Estimates, from a fitted model

# ML-estimated shear modulus [GPa]; ML-estimated enthalpy of formation [eV/atom]
Cd₃Ag₄Se₅ 15.0 -0.39
Gd₁.₅Eu₀.₅SrAl₂O₇ 105 -3.58
Nb₃.₅₉Ge₀.₄₁ 65 -0.16
Pm3̄m Al₀.₈Co₆.₂₅₆₈Ni₀.₀₆₃₂W₀.₈₈ 100 -0.10
Sc₄AgS₃Br₉O₈ 10.5 -1.84
SrZn3Ru4O12 74 -1.56
NbCr 67 0.00
Nb₀.₂Fe₀.₈Mo₂ 94 0.02
Im3̄m NbZnV 66 -0.10
Cr₂Ge₃ 60 -0.09
NaGe2Au3 19.8 -0.17
CaLaAgTe3 19.4 -1.39
Rb₆Sr₃TbBr₁₅ 7.6 -2.23
Ir0.5695Hf0.1005Se2 35.2 -0.47
Zr₄Be₃Co₂ 49.7 -0.30
tristrontium dibismuthide (Sr₃Bi₂) 17.7 -0.99